Machine-learning estimates, not calculations

[ML-estimated HSE06] Hf0.5Zr0.5O2 in hafnia's polar orthorhombic form, with Hf and Zr in alternate (001) planes, Be_Hf-La_Zr complex (remark: shallow levels aren't counted): transition level above valence band (-1/-3) = 1.86 eV
[surrogate HSE06] 4H-SiC, nearest-neighbor pair of a Mn_i interstitial and a H interstitial (remark: shallow levels aren't counted): +1/0 level relative to the VBM = 1.69 eV
[surrogate HSE06] θ-Al2O3, extra, interstitial Be atom beside a C atom occupying an O site (remark: shallow levels aren't counted): +5/+4 thermodynamic level (from VBM) = 0.86 eV
[estimated HSE06] rhombohedral LaAlO3, one Be atom in place of a host Al atom adjacent to one O atom in place of a host Al atom (remark: shallow levels aren't counted): ε(+3/+2) − E_V = 0.35 eV
[ML-HSE06 hybrid DFT] wurtzite GaN (#186), vanadium interstitial next to a N vacancy (remark: shallow levels aren't counted): transition level above valence band (+3/+2) = 0.99 eV
[estimated HSE06] α-quartz SiO2, Fe on Si's site next to Y on Si's site (remark: shallow levels aren't counted): -1/-2 thermodynamic level (from VBM) = 3.8 eV
[ML-predicted HSE06] silicon, C on Si's site next to P on Si's site (remark: shallow levels aren't counted): 0/-1 level, VBM-referenced = 0.89 eV
[ML-HSE06] wurtzite AlN (P63mc), In_Al-V_N pair (remark: shallow levels aren't counted): energy of the +3/+2 transition above the valence band top = 0.52 eV
[estimated HSE06] wurtzite ZnO, nearest-neighbour pair of a single Be interstitial and the Cr_i defect (remark: shallow levels aren't counted): +2/+1 level relative to the VBM = 2.46 eV
[ML-estimated HSE06] bixbyite In2O3, first-neighbour pair formed by a vacancy on the O sublattice and a single Be interstitial (remark: shallow levels aren't counted): energy of the +4/+2 transition above the valence band top = 1.88 eV
[estimated HSE06] zircon, ZrSiO4, Ti_Zr substitutional defect and Sc on the Zr sublattice on neighbouring sites (remark: shallow levels aren't counted): position of the -2/-3 level above the VBM = 6.36 eV
[ML-estimated HSE06] diamond, Si on the C site beside Pt on the C site (remark: shallow levels aren't counted): energy of the -1/-2 transition above the valence band top = 4.27 eV
[surrogate HSE06] β-Ga2O3, single Re atom replacing Ga immediately neighbouring an extra Ga atom between lattice sites (remark: shallow levels aren't counted): energy of the +5/+4 transition above the valence band top = 1.67 eV
[surrogate HSE06] monoclinic HfO2 (P21/c), extra Co atom between lattice sites adjacent to substitutional Ta on the Hf site (remark: shallow levels aren't counted): position of the -1/-2 level above the VBM = 5.41 eV
[ML-predicted HSE06] rutile SnO2, O vacancy next to interstitial Cr (remark: shallow levels aren't counted): energy of the +4/+3 transition above the valence band top = 1.18 eV
[ML-HSE06] zinc-blende GaAs (F-43m), Fe atom occupying a Ga site next to Sc substituting for Ga (remark: shallow levels aren't counted): location of ε(0/-1) above the valence band edge = 0.5 eV
[ML-estimated HSE06] β-Si3N4, substitutional Cd on the Si site in the first coordination shell of a single Lu atom replacing Si (remark: shallow levels aren't counted): position of the +1/0 level above the VBM = 0.28 eV
[surrogate HSE06] sphalerite ZnSe, Mg_Zn-Cl_i pair (remark: shallow levels aren't counted): location of ε(0/-1) above the valence band edge = 0.77 eV
[surrogate HSE06] c-BN, Ga on B's site next to Y on B's site (remark: shallow levels aren't counted): ε(+2/+1) − E_V = 0.1 eV
[estimated HSE06] hafnon (HfSiO4), vacancy left by a missing O atom immediately neighbouring the C_O substitutional defect (remark: shallow levels aren't counted): (0/-2) level measured from the valence band maximum = 4.49 eV
[ML-HSE06] zinc-blende InP, Ga_P substitution paired with substitutional lithium on the indium sublattice (remark: shallow levels aren't counted): transition level above valence band (0/-1) = 0.85 eV
[ML-predicted HSE06] hexagonal La2O3, F_O-Fe_La complex (remark: shallow levels aren't counted): ε(+3/+2) − E_V = 0.26 eV
[ML-estimated HSE06] zinc-blende SiGe, P on Ge's site next to interstitial Fe, an ordered alloy (remark: shallow levels aren't counted): +1/0 ionization level above the VBM = 1.1 eV
[ML-predicted HSE06] zinc-blende GaP (F-43m), Cu at a site normally held by Ga as a nearest neighbour of one Ta atom in place of a host Ga atom (remark: shallow levels aren't counted): +1/0 level, VBM-referenced = 0.15 eV
[estimated HSE06] monoclinic ZrO2, F_i defect adjacent to the Zr monovacancy (remark: shallow levels aren't counted): -3/-5 thermodynamic level (from VBM) = 2.71 eV
[surrogate HSE06] sinoite (Si2N2O), nearest-neighbor pair of an Y_Si substitution and gallium in place of one silicon atom (remark: shallow levels aren't counted): position of the 0/-1 level above the VBM = 1.2 eV